# Predictions of a model fitted to DFT for real and hypothetical materials

compound & symmetry & case & method & remark & formation energy E$_f$ of the defect with charge -1 for a Fermi level at the top of the valence band [eV] \\
\hline
cesium oxalate & P2$_1$/c & H$_{i}$, growth conditions giving the lowest defect formation energy & ML-r²SCAN with HSE06 band edges & further charges may be stable & 5.28 \\
Cu$_2$GaAlN$_2$Te$_2$ & C2 & Be$_{Al}$, growth conditions giving the lowest defect formation energy & ML-r²SCAN with HSE06 band edges & further charges may be stable & 1.32 \\
BTO & Pm$\bar{3}$m & N$_{O}$, growth conditions giving the lowest defect formation energy & ML-r²SCAN with HSE06 band edges & further charges may be stable & 3.75 \\
Ag4MnSb2S6 & P21/c & O on Sb's site, in the growth that favours it most & ML-r²SCAN with HSE06 band edges & further charges may be stable & 3.08 \\
Ag$_2$GaAlSe$_4$ & I$\bar{4}$ & Bi$_{Ga}$, growth conditions giving the lowest defect formation energy & ML-r²SCAN+rVV10 with HSE06 band edges & further charges may be stable & 2.84 \\
SrH2P2O7 & C2/c & interstitial H, in the growth that favours it most & ML-r²SCAN with HSE06 band edges & further charges may be stable & 6.74 \\
Na2Mg2(SO4)3 & Pc & Mg on Na's site, in the growth that favours it most & ML-r²SCAN with HSE06 band edges & further charges may be stable & 8.31 \\
GaAl$_4$Sb$_5$ & Imm2 & Sb$_{i}$, growth conditions giving the lowest defect formation energy & ML-r²SCAN+rVV10 with HSE06 band edges & further charges may be stable & 4.13 \\
SrMgB2O5 & P21/c & Si on B's site, in the growth that favours it most & ML-r²SCAN with HSE06 band edges & further charges may be stable & 6.61 \\
Ag$_2$SnTe$_2$Se & Cmc2$_1$ & Ga$_{Sn}$, growth conditions giving the lowest defect formation energy & ML-r²SCAN+rVV10 with HSE06 band edges & further charges may be stable & 0.60 \\
ZnAlPSe & R3m & F$_{Se}$, growth conditions giving the lowest defect formation energy & ML-r²SCAN with HSE06 band edges & further charges may be stable & 4.16 \\
Sr2GeO4 & P21/c & interstitial H, in the growth that favours it most & ML-r²SCAN with HSE06 band edges & further charges may be stable & 5.73 \\